# Neural-network predictions for real and hypothetical materials

Calculations on Rh on Cu's site in Ba3LaCuTe6As8 in R3m with ML-r2SCAN+rVV10 with HSE06 band edges (remark: further charges may be stable) yield a charge-state transition level (-/0) referenced to the VBM of 0.71 eV.

With ML-r2SCAN, we obtain for amorphous Se34Ge33As27Te6 (remark: a learned potential made the glass) an ε(0) of 16.0.

Calculations on amorphous Mg53Hf31Y16 oxide with ML-r2SCAN+rVV10 (remark: a learned potential made the glass) yield a density (d) of 5.92 g/cm³.

With ML-r2SCAN+rVV10, we obtain for amorphous MgO–HfO2–Sc2O3–Ta2O5 (74 mol% MgO, 15.5 mol% HfO2, 6.1 mol% Sc2O3, 4.4 mol% Ta2O5) (remark: a learned potential made the glass) a density (d) of 5.02 g/cm³.

With ML-r2SCAN, we obtain for Ga6RhS2 in P-62m an incompressibility of 69 GPa.

With ML-r2SCAN+rVV10, we obtain for the (21-30) surface of SrCaS2 in P63/mmc an E_vac − E_VBM of 4.53 eV.

Calculations on a-SiO2/(Dy,Bi)Ox/a-HfO2 (Dy:Bi = 50:50 in the interlayer) with ML-r2SCAN (remark: a learned potential made the glass; this method failed a lab check; the HfO2 is largely crystalline) yield a threshold voltage shift of -0.573 V.

Calculations on Pb16PdZr12Ti3O48 in P1 with ML-r2SCAN (remark: without LO-TO splitting) yield a highest-frequency Γ mode without LO–TO splitting of 798 cm^-1.